| formula | symmetry | system | method | remark | result |
|---|---|---|---|---|---|
| FePd11Si4 | Pm | - | ML-r2SCAN | - | ΔHf -0.53 eV per atom |
| Mg15.9Si12.2Y9.4La3.3O59.3 glass | - | - | ML-r2SCAN | a learned potential made the glass | estimated bandgap with tail states 4.30 eV |
| β-Ga1.25Al0.75O3–β-Al1.25In0.25Ga0.5O3 heterointerface on a (−201) β-Al0.25Ga1.75O3 substrate | - | - | an ML model of a dielectric-dependent hybrid + spin-orbit coupling | this method failed a lab check | conduction band step from β-Al0.75Ga1.25O3 to β-Al1.25In0.25Ga0.5O3 0.19 eV |
| AgNbTe3·H2Te | Pnma, No. 62 | W_Nb defect | ML-r²SCAN+rVV10 with HSE06 band edges | further charges may be stable | (0/-1) thermodynamic transition level above the valence band edge 1.10 eV |
| BaBiO3 (001) (C2/m)/La2O2S (0001) (P-3m1) | - | - | ML-r²SCAN+rVV10 with HSE06 band edges | - | valence band step from La2O2S to BaBiO3 0.98 eV |
| Zr3Si2/AlSb (110) contact | - | - | ML-r2SCAN | - | interfacial energy per unit area (γ_int) 0.88 J/m^2 |
| Fr2 I6 La1 Li1 | Fm-3m, No. 225 | (211) surface | ML-r²SCAN+rVV10 | - | valence band maximum below the vacuum level 6.06 eV |
| crystalline Mo3SrC4/a-ZrO2 gate stack, interfacial oxygen 2 nm⁻² | - | - | ML-r2SCAN | a learned potential made the glass | unrelaxed work of separation 3.14 J/m^2 |
| Th4TiGeN4 | P-3m1 | - | ML-r²SCAN, quasi-harmonic to first order | - | direction-averaged linear expansion coefficient αL(300 K) computed with the r2SCAN functional 8.1 ppm/°C |
| As3 Be4 Cs1 | P4/mmm, No. 123 | - | ML-r2SCAN | - | estimated energy gap 0.83 eV |
| Zn2(FrH2)F3 | Pmn21 | (101) surface | ML-r2SCAN | - | γ_surf 0.27 J/m^2 |
| Rh1 Y5 | Cmmm, No. 65 | - | ML-r2SCAN | - | incompressibility 48.8 GPa |